ML estimates (not simulated directly).

We ran ML-r2SCAN on MgRhBi3 (C2/m) and found that its dielectric loss factor ε″ at 633 nm wavelength is 25.4.
When Li₂MgAs₂ (lithium magnesium arsenide) (Cmc2₁, #36) is calculated with ML-r2SCAN+rVV10, the VB1–VB2 splitting is 0.018 eV.
When Na₂SrNiGeAs₄ (P1̄, #2) is calculated with ML-r2SCAN+rVV10, the effective electron mass in the c direction is 0.60 m0.
We ran ML-r2SCAN on BeIr₂ intermetallic (I4₁/amd, #141) and found that its cohesive energy (E_coh) is 6.32 eV per atom.
When Ti₁₁CrGa₅SiRu₄ (R3̄m, #166) is calculated with ML-r2SCAN, the longitudinal acoustic velocity is 6.23 km/s.
When Ti₅Sn₆Mo₅O (titanium tin molybdenum oxide) (P3̄m1, #164) is calculated with ML-r2SCAN, the electronic density of states at the Fermi level N(EF) is 0.579 per eV per atom.
We ran ML-r2SCAN shifted to the HSE06 gap on PbSn₃O₈ (lead tin oxide) (R3̄, #148) and found that its static index of refraction (electronic only) is 2.09.
When Ba₅Y₃Te₈ (barium yttrium telluride) (R3̄m, #166) is calculated with ML-r2SCAN+rVV10, the single-crystal elastic constant C44 is 36.9 GPa.
We ran ML-r2SCAN on Sn3N4 (P63/m) (at 300 K) and found that its CV per unit volume is 1.95 MJ/(m³ K).
We ran ML-r2SCAN on Co6NbO12 (R-3) and found that its maximum plasma energy ħω_p is 0.89 eV.
When Cs₆AsH₃F₂ (C2/m, #12) is calculated with ML-r2SCAN+SOC, the valence-band linear Rashba/Dresselhaus spin-splitting coefficient is 0.0000 eV Å.
We ran ML-r2SCAN on CaNi₄Zn₂ intermetallic (I4/mcm, #140) and found that its single-crystal elastic constant C12 is 85 GPa.
When Sc₂NiGeO₆ (P2₁/c, #14) is calculated with ML-r2SCAN+U shifted to the HSE06 gap, the direct absorption edge (α = 10 μm⁻¹) is 5.59 eV.
When the Ti-terminated Ti₅Si₃(101̄1) (Mn5Si3 structure)/TiN(001) interface is calculated with ML-r2SCAN+rVV10 (remark: this method failed a lab check), the equilibrium wetting angle θeq is 81 °.
When Hf2C (P-3m1) is calculated with ML-r2SCAN, the elastic modulus (E) is 167 GPa.
We ran ML-r2SCAN+rVV10 and r2SCAN on CsAuBr6 (P-1) and found that its position of the strongest infrared absorption band is 221 cm^-1.
We ran ML-r2SCAN on Zr₆Ta₄Co₂B₃Au₁₂ (P6̄m2, #187) and found that its single-crystal elastic constant C12 is 136 GPa.
We ran ML-r2SCAN on Sr₂IrCuSi₄ (strontium iridium copper silicide) (Amm2, #38) and found that its R at λ = 650 nm is 49.6 %.
We ran ML-r2SCAN shifted to the HSE06 gap on Ra(OH)I (Pnma, #62) and found that its refractive-index anisotropy at 589 nm is 0.026.
When SrSnNb2O8 (C2/m) is calculated with ML-r2SCAN, the Poisson's ratio is 0.260.
We ran ML-r2SCAN on SrMn₄B₄ (strontium manganese boride) (P2/c, #13) and found that its single-crystal elastic constant C11 is 240 GPa.
When C₁₂H₁₈As₈O₂ (P1̄, #2) is calculated with ML-r2SCAN+SOC, the valence-band linear Rashba/Dresselhaus spin-splitting coefficient is 0.0000 eV Å.
When Zn₆Sn₆Sb₉As₂P (I4̄c2, #120) is calculated with ML-r2SCAN, the maximum energy harvesting figure of merit is 0.03 GPa.
When BaAg2SnSeS3 (P1) is calculated with ML-HSE06, the refr. index is 2.43.